# Machine-learning estimates

| Compound | Symmetry | System | Method | Result |
|---|---|---|---|---|
| Nb3Sb on GaN(10-10) | - | - | ML-DFT (r2SCAN) | energy per unit interface area 1.29 J/m² |
| Ca7CdHg16Sb16 | C2/m | (20-1) surface | ML-DFT (r2SCAN) | surface energy per unit area 0.30 J/m² |
| ZrFe4Sn3 | I4/mmm | - | ML-DFT (r2SCAN) | bulk modulus K 106 GPa |
| CrFe2Rh | I4/mmm | (114) facet | ML-DFT (r2SCAN) | work function φ 4.46 eV |
| BaWO4(001) covered by Ga(010) | - | - | ML-r2SCAN+rVV10 with HSE06 band edges | Schottky barrier height for electrons 1.91 eV |
| Ir3Cu2Be11 | Pm-3m | - | ML-DFT (r2SCAN) | elastic shear modulus 102 GPa |
| Ag2Sb2O7 | C2/m | - | ML-DFT (r2SCAN) | effective mass of a hole (m*h) 2.75 mₑ |
| Sr4Ca3Co2 | C2/m | - | ML-DFT (r2SCAN) | E_form 0.11 eV per atom |